FeGa7Ta8O32 (space group C2), native gallium interstitial, in the growth limit that most favours this defect | ML-r2SCAN with HSE06 band edges (remark: further charges may be stable) | midgap formation energy: -0.19 eV
Sc7BiN8 (space group Cm), scandium on the bismuth site, in the growth limit that most favours this defect | ML-r2SCAN with HSE06 band edges (remark: further charges may be stable) | midgap formation energy: 0.01 eV
InTb2Na3Se6 (space group C2/m), substitutional europium on the sodium site, in the growth limit that most favours this defect | ML-r2SCAN+rVV10 with HSE06 band edges (remark: further charges may be stable) | midgap formation energy: -0.11 eV
SeAsP3 (space group P1), hydrogen interstitial | an ML model of the study of a defect (r2SCAN+rVV10, against HSE06's band edges) (remark: further charges may be stable) | mid-gap defect formation energy in the most favourable chemical-potential limit: 1.15 eV
Sr2AlNbO6 (strontium aluminum niobate) (space group Fm-3m), hydrogen interstitial | an ML model of the study of a defect (r2SCAN, against HSE06's band edges, with one trapped carrier's self-interaction removed) (remark: further charges may be stable) | mid-gap defect formation energy in the most favourable chemical-potential limit: 1.13 eV
Al2GeTe2 (space group P3m1), Te on Al's site, in the growth that favours it most | ML-r2SCAN+rVV10 with HSE06 band edges (remark: further charges may be stable) | midgap formation energy: 1.97 eV
NbAlSrRaO6 (space group F-43m), fluorine interstitial | an ML model of the study of a defect (r2SCAN, against HSE06's band edges) (remark: further charges may be stable) | mid-gap defect formation energy in the most favourable chemical-potential limit: 3.93 eV
RuVAs (space group F-43m), substitutional oxygen on the arsenic site, in the growth limit that most favours this defect | ML-r2SCAN with HSE06 band edges (remark: further charges may be stable) | midgap formation energy: 5.45 eV
Cu2YCsOI4 (space group Pmma), vacancy on the iodine sublattice, in the growth limit that most favours this defect | ML-r2SCAN with HSE06 band edges (remark: further charges may be stable) | midgap formation energy: 2.12 eV
AlGaSr2S5 (space group Cmc21), vacancy on the sulfur sublattice, in the growth limit that most favours this defect | ML-r2SCAN with HSE06 band edges (remark: further charges may be stable) | midgap formation energy: 1.27 eV
NaGeBO4 (space group I-4), vacancy on the germanium sublattice, in the growth limit that most favours this defect | ML-r2SCAN with HSE06 band edges (remark: further charges may be stable) | midgap formation energy: 5.75 eV
Cd2HgS3 (space group Cc), substitutional bromine on the sulfur site | an ML model of the study of a defect (r2SCAN+rVV10, against HSE06's band edges) (remark: further charges may be stable) | mid-gap defect formation energy in the most favourable chemical-potential limit: 0.00 eV
TiLi11P5 (space group Cm), substitutional calcium on the titanium site | an ML model of the study of a defect (r2SCAN, against HSE06's band edges) (remark: further charges may be stable) | mid-gap defect formation energy in the most favourable chemical-potential limit: 1.98 eV
AlS (space group R3m), interstitial Pt | an ML model of the study of a defect (r2SCAN+rVV10, against HSE06's band edges) (remark: further charges may be stable) | mid-gap defect formation energy in the most favourable chemical-potential limit: 2.05 eV
ScSiTe3 (space group P-31m), F on Te's site, in the growth that favours it most | ML-r2SCAN+rVV10 with HSE06 band edges (remark: further charges may be stable) | midgap formation energy: 1.61 eV
Sr3P4 (space group Fdd2), substitutional carbon on the phosphorus site, in the growth limit that most favours this defect | ML-r2SCAN+rVV10 with HSE06 band edges (remark: further charges may be stable) | midgap formation energy: 2.69 eV